Machine-learning estimates, not calculations

AlAs, Zr(i) in charge state +1, zinc-blende
functional: estimated r2SCAN
diffusion barrier: 2.13 eV

TiO2, Se interstitial in the +2 charge state, rutile
functional: surrogate r2SCAN
energy barrier for diffusion (excluding formation): 1.08 eV

wurtzite ZnO, -1 state of B_i
functional: ML-r2SCAN
rate-limiting migration barrier: 1.38 eV

rhombohedral LiTaO3, Ar in interstitial configuration with charge 0
functional: ML-HSE06
migration energy: 0.92 eV

Y2O3 [Ia-3], Sr_int, q = +2, bixbyite
functional: estimated r2SCAN
diffusion barrier: 1.77 eV

rock-salt TiN, Ag_N-V_N pair
functional: ML-estimated r2SCAN
energy barrier for diffusion (excluding formation): 4.37 eV

GeO2 [P3121], interstitial B atoms in the 0 charge state, α-quartz
functional: ML-estimated r2SCAN
long-range migration barrier: 1.78 eV

BAs [F-43m], niobium hopping via vacancies, zinc-blende, on B's site, paired with a vacancy of B, charge -1
functional: surrogate HSE06
rate-limiting migration barrier: 3.98 eV

4H-SiC, interstitial Nb [+1]
functional: surrogate r2SCAN
long-range migration barrier: 2.84 eV

fluorite-type CoSi2, Ta_Si with a neighbouring V_Si
functional: surrogate r2SCAN
energy barrier for diffusion (excluding formation): 2.2 eV

YOF, +2 state of Ru in interstitial configuration, rhombohedral
functional: ML-r2SCAN
migration barrier: 2.38 eV

TaN, Cl on N moving with a neighbouring V_N, WC-type
functional: ML-predicted r2SCAN
migration enthalpy: 4.5 eV

monoclinic ZrO2, Se atom at an interstitial site, q = +6
functional: estimated r2SCAN
hopping barrier for long-range diffusion: 2.65 eV

β-Ga2O3, W(i)^+2
functional: ML-HSE06
migration enthalpy: 1.25 eV

TaC [Fm-3m], Ge on C moving with a neighbouring V_C, rock-salt
functional: surrogate r2SCAN
kinetic barrier to long-range diffusion: 4.01 eV

WSe2, +2 state of the Be interstitial, bulk 2H
functional: estimated r2SCAN
hopping barrier for long-range diffusion: 0.84 eV

HfO2, Fe_Hf + V_Hf complex, q = 0, polar orthorhombic
functional: ML-predicted r2SCAN
hopping barrier for long-range diffusion: 2.7 eV

Sc2O3, W interstitial [+2], bixbyite
functional: ML-HSE06
activation energy for migration: 2.5 eV

ZnTe, diffusing He interstitials in charge state 0, zinc-blende
functional: estimated HSE06
energy barrier for diffusion (excluding formation): 0.65 eV

BeO, Nb atom at an interstitial site [+5], wurtzite
functional: ML-predicted r2SCAN
migration energy: 3.2 eV

LaAlO3 [R-3c], interstitial Sb diffusion, rhombohedral, charge +5
functional: surrogate HSE06
kinetic barrier to long-range diffusion: 2.8 eV

SnO [P4/nmm], In migration by the interstitial mechanism, tetragonal, charge +1
functional: estimated r2SCAN
hopping barrier for long-range diffusion: 0.71 eV

zinc-blende GaSb, interstitial Ta atom in the +2 charge state
functional: ML-r2SCAN
kinetic barrier to long-range diffusion: 1.59 eV

ZrN [Fm-3m], Ge migration by the vacancy mechanism, rock-salt, on Zr's site, paired with a vacancy of Zr
functional: ML-predicted r2SCAN
migration barrier: 3.19 eV

Al2O3, Fe_Al-V_Al pair in charge state -1, corundum
functional: ML-HSE06
migration energy: 2.68 eV

GaP [F-43m], Ca migration by the interstitial mechanism, zinc-blende, charge +2
functional: ML-estimated r2SCAN
hopping barrier for long-range diffusion: 1.44 eV

AlN, interstitially diffusing Si, q = -2, wurtzite
functional: ML-r2SCAN
migration energy: 1.41 eV

Si [Fd-3m], Ti_Si with a neighbouring V_Si with charge 0, diamond-cubic
functional: surrogate r2SCAN
activation energy for migration: 1.75 eV

InP [F-43m], N migration by the interstitial mechanism, zinc-blende, charge -1
functional: ML-r2SCAN
energy barrier for diffusion (excluding formation): 1.43 eV

BN [F-43m], Cr migration by the interstitial mechanism, zinc-blende, charge 0
functional: ML-predicted HSE06
energy barrier for diffusion (excluding formation): 2.04 eV

CaF2 [Fm-3m], Hf migration by the vacancy mechanism, fluorite-type, on Ca's site, paired with a vacancy of Ca, charge -2
functional: ML-predicted r2SCAN
hopping barrier for long-range diffusion: 2.47 eV

InGaAs2 [P-4m2], Zn interstitial in charge state 0, ordered zinc-blende
functional: ML-estimated HSE06
migration energy: 0.59 eV